Values estimated by a neural network for known or invented materials (not calculations):

Task: estimate the ML-DFT-r2SCAN result for CaMg$_2$(PO$_4$)$_2$ [Pnma].
Answer: electronic permittivity 2.60

Task: estimate the ML-DFT-r2SCAN result for SrTaV$_2$Si$_4$ [I-4m2].
Answer: phonon-limited resistivity at 300 K 60 μΩ cm

Task: estimate the ML-r2SCAN with HSE06 band edges result for lithium replacing magnesium in MgGa$_2$HfAs$_4$ [I-42m] (under the most favorable growth conditions for the defect) (remark: further charges may be stable).
Answer: formation energy with Fermi level in mid gap 0.49 eV

Task: estimate the ML-r2SCAN+D3 result for amorphous As–Te–Se (21 at.% As, 9 at.% Te and 70 at.% Se) (remark: a learned potential made the glass).
Answer: estimated gap without tail states 1.45 eV

Q: What does ML-DFT-r2SCAN give for Mg and V on each other's sites in V7Mg45 [C2/m] (charge: 0)?
A: The energy to exchange two nearby atoms is 0.31 eV.

Task: estimate the ML-HSE06 with spin–orbit coupling result for the Ga$_{0.5}$In$_{0.5}$As/AlP$_{0.3125}$As$_{0.6875}$ heterojunction, strained to AlAs$_{0.6875}$P$_{0.3125}$ (001) (remark: this method failed a lab check).
Answer: electron barrier from the first layer into the second 0.27 eV

Task: estimate the ML-r2SCAN+rVV10 result for amorphous Si-Ta-O-N (cation ratio Si:Ta = 56:44, N/(N+O) = 0.22) (remark: a learned potential made the glass).
Answer: Young's modulus 97 GPa

Q: What does ML-r2SCAN+rVV10 give for amorphous titanium tin gallium oxide (Sn/(Ti+Sn+Ga) = 0.19, Ga/(Ti+Sn+Ga) = 0.05) (remark: a learned potential made the glass)?
A: The Young's modulus is 123 GPa.